These calculated values have been blurred a little, so none is exact.

The entry for MoTeSe on PtSe2 records the approximate r2SCAN+rVV10 with HSE06 band edges electron barrier from the lower sheet into the upper as about 0.3 eV.
For a vertical Bi2Te2Se/In2Se3-tet heterostructure of monolayers, the electron barrier from the lower sheet into the upper expected from approximate r2SCAN+rVV10 with HSE06 band edges is about -1.09 eV.
Method: approximate r2SCAN+rVV10 with HSE06 band edges; property: electron barrier from the lower sheet into the upper; structure: WSeTe on phosphorene; value: 0.61 eV.
The electron barrier from the lower sheet into the upper for a vertical YOBr/WSi2N4 heterostructure of monolayers, according to approximate r2SCAN+rVV10 with HSE06 band edges, is about 0.69 eV.
The electron barrier from the lower sheet into the upper obtained with approximate r2SCAN+rVV10 with HSE06 band edges for a vertical GaS/Sb2Te3 heterostructure of monolayers is 0.7 eV.
At the approximate r2SCAN+rVV10 with HSE06 band edges level, the electron barrier from the lower sheet into the upper for a vertical CdCl2/YOBr heterostructure of monolayers is -1.16 eV.
Using approximate r2SCAN+rVV10 with HSE06 band edges, we find that the electron barrier from the lower sheet into the upper for a vertical WSeTe/CdPSe3 heterostructure of monolayers is about 1.02 eV.
The predicted electron barrier from the lower sheet into the upper for a vertical WSeS/HfSSe heterostructure of monolayers, using approximate r2SCAN+rVV10 with HSE06 band edges, is 0.62 eV.
The approximate r2SCAN+rVV10 with HSE06 band edges electron barrier from the lower sheet into the upper for BN on PtO2 is 4.28 eV.
For the electron barrier from the lower sheet into the upper for a vertical Bi2Te2S/WSe2 heterostructure of monolayers, the approximate r2SCAN+rVV10 with HSE06 band edges value is about -1.5 eV.
The approximate r2SCAN+rVV10 with HSE06 band edges prediction for the electron barrier from the lower sheet into the upper of a vertical MoO3/HfSe3 heterostructure of monolayers (remark: unreliable, as it has next to no gap) is about -0.4 eV.
What does approximate r2SCAN+rVV10 with HSE06 band edges give for the electron barrier from the lower sheet into the upper of a vertical PbBi2Te4/WSi2N4 heterostructure of monolayers? -1.97 eV.
Based on approximate r2SCAN+rVV10 with HSE06 band edges, the electron barrier from the lower sheet into the upper for a vertical MoSi2N4/PtSe2 heterostructure of monolayers is estimated at 0.84 eV.
Approximate r2SCAN+rVV10 with HSE06 band edges predicts the electron barrier from the lower sheet into the upper for a vertical LaOBr/ZrSe3 heterostructure of monolayers to be about 1.6 eV.
Approximate r2SCAN+rVV10 with HSE06 band edges electron barrier from the lower sheet into the upper for a vertical MoSeTe/WSTe heterostructure of monolayers: about -0.45 eV.
With approximate r2SCAN+rVV10 with HSE06 band edges, the electron barrier from the lower sheet into the upper for a vertical phosphorene/antimonene heterostructure of monolayers is about -0.47 eV.
Question: For a vertical BN/PtO2 heterostructure of monolayers, what is the electron barrier from the lower sheet into the upper in approximate r2SCAN+rVV10 with HSE06 band edges? Answer: about 4.00 eV.
With the approximate r2SCAN+rVV10 with HSE06 band edges functional, the electron barrier from the lower sheet into the upper for PtSeS on Mo0.75W0.25Te2 works out to -0.86 eV.
